Approximate values from a learned model (not simulated directly)

Compound; Space group; Theory; Elastic tensor component C44 [GPa]
La-Zn-Ag-Sn compound LaZn3Ag3Sn2; P4/mmm, no. 123; ML-r²SCAN; 33